Neural-network predictions:

Cs<sub>2</sub>LiBi [P31m, No. 157] was studied in ML-DFT-r2SCAN, where its electronic band gap at the r2SCAN level without SOC equals 0.81 eV. Within ML-DFT-r2SCAN, GaSbSe [Ibca, No. 73] is found to have an electronic band gap at the r2SCAN level without SOC of 0.97 eV. Within ML-DFT-r2SCAN, K<sub>2</sub>ZrOSe<sub>2</sub> [Cmcm, No. 63] is found to have an electronic band gap at the r2SCAN level without SOC of 2.21 eV. Within ML-DFT-r2SCAN, CuMgAlTe<sub>3</sub> [P222, No. 16] is found to have an electronic band gap at the r2SCAN level without SOC of 1.61 eV. Bi<sub>2</sub>Pd<sub>3</sub>TeO<sub>8</sub> [P-1, No. 2] was studied in ML-DFT-r2SCAN, where its electronic band gap at the r2SCAN level without SOC equals 0.56 eV. K<sub>2</sub>Sr<sub>2</sub>HfTiO<sub>7</sub> [P-31m, No. 162] was studied in ML-DFT-r2SCAN, where its electronic band gap at the r2SCAN level without SOC equals 3.37 eV. Within ML-DFT-r2SCAN, Si18H18Bi2O [P-1] is found to have an electronic band gap at the r2SCAN level without SOC of 1.83 eV. CsScO<sub>2</sub> [I-42d, No. 122] was studied in ML-DFT-r2SCAN, where its electronic band gap at the r2SCAN level without SOC equals 4.43 eV. Within ML-DFT-r2SCAN, Zn<sub>2</sub>Mo<sub>3</sub>O<sub>8</sub> [P6<sub>3</sub>mc, No. 186] is found to have an electronic band gap at the r2SCAN level without SOC of 1.96 eV. Na10Li15In2Ga3S20 [Ibam] was studied in ML-DFT-r2SCAN, where its electronic band gap at the r2SCAN level without SOC equals 3.05 eV. Within ML-DFT-r2SCAN, Ca2Co(CO3)F5 [P21/c] is found to have an electronic band gap at the r2SCAN level without SOC of 2.12 eV. Within ML-DFT-r2SCAN, Ba<sub>2</sub>InSbSe<sub>6</sub> [Fm-3m, No. 225] is found to have an electronic band gap at the r2SCAN level without SOC of 0.07 eV. Within ML-DFT-r2SCAN, K<sub>5</sub>PdO<sub>2</sub>N [P4/mmm, No. 123] is found to have an electronic band gap at the r2SCAN level without SOC of 0.69 eV. Within ML-DFT-r2SCAN, SrAlInF<sub>8</sub> [Pnma, No. 62] is found to have an electronic band gap at the r2SCAN level without SOC of 6.13 eV. Within ML-DFT-r2SCAN, Rb5Ba3Sr2Tl5Cl20 [P-6m2] is found to have an electronic band gap at the r2SCAN level without SOC of 4.06 eV. Rb<sub>6</sub>MoP<sub>4</sub> [P4/nbm, No. 125] was studied in ML-DFT-r2SCAN, where its electronic band gap at the r2SCAN level without SOC equals 0.72 eV. Ge<sub>5</sub>OSe<sub>4</sub> [C2, No. 5] was studied in ML-DFT-r2SCAN, where its electronic band gap at the r2SCAN level without SOC equals 0.85 eV. Within ML-DFT-r2SCAN, Cs<sub>2</sub>Ga<sub>3</sub> [Fddd, No. 70] is found to have an electronic band gap at the r2SCAN level without SOC of 0.41 eV. Within ML-DFT-r2SCAN, PbZnBr<sub>4</sub> [I4<sub>1</sub>/amd, No. 141] is found to have an electronic band gap at the r2SCAN level without SOC of 3.71 eV. RbYMo<sub>2</sub>O<sub>8</sub> [P2/c, No. 13] was studied in ML-DFT-r2SCAN, where its electronic band gap at the r2SCAN level without SOC equals 3.77 eV. Na3LiCe2Se6 [C2/m] was studied in ML-DFT-r2SCAN, where its electronic band gap at the r2SCAN level without SOC equals 1.20 eV. BaLaPO [P-42m, No. 111] was studied in ML-DFT-r2SCAN, where its electronic band gap at the r2SCAN level without SOC equals 1.09 eV. BaCa<sub>2</sub>O<sub>3</sub> [Pmma, No. 51] was studied in ML-DFT-r2SCAN, where its electronic band gap at the r2SCAN level without SOC equals 2.99 eV. ordered CsSnSb<sub>0.5</sub>P<sub>0.5</sub> [P3m1, No. 156] was studied in ML-DFT-r2SCAN, where its electronic band gap at the r2SCAN level without SOC equals 0.42 eV. Within ML-DFT-r2SCAN, SrBiAuTe<sub>3</sub> [P2<sub>1</sub>/m, No. 11] is found to have an electronic band gap at the r2SCAN level without SOC of 0.61 eV. Within ML-DFT-r2SCAN, Ba<sub>3</sub>Sb<sub>2</sub>(AsO<sub>4</sub>)<sub>4</sub> [C2/c, No. 15] is found to have an electronic band gap at the r2SCAN level without SOC of 4.21 eV. Fr<sub>2</sub>KAlAs<sub>2</sub> [P-1, No. 2] was studied in ML-DFT-r2SCAN, where its electronic band gap at the r2SCAN level without SOC equals 0.80 eV. Within ML-DFT-r2SCAN, CsSH (cesium hydrosulfide) [P2<sub>1</sub>/m, No. 11] is found to have an electronic band gap at the r2SCAN level without SOC of 3.71 eV. Li<sub>3</sub>Sc(PO<sub>4</sub>)<sub>2</sub> [C2/m, No. 12] was studied in ML-DFT-r2SCAN, where its electronic band gap at the r2SCAN level without SOC equals 4.76 eV. ordered Cs<sub>0.5</sub>Na<sub>0.5</sub>RhSe<sub>2</sub> [Pc, No. 7] was studied in ML-DFT-r2SCAN, where its electronic band gap at the r2SCAN level without SOC equals 0.75 eV. RbCd<sub>4</sub>P<sub>3</sub> [P4/mmm, No. 123] was studied in ML-DFT-r2SCAN, where its electronic band gap at the r2SCAN level without SOC equals 0.76 eV. Sr(PF6)2 [P1] was studied in ML-DFT-r2SCAN, where its electronic band gap at the r2SCAN level without SOC equals 8.19 eV.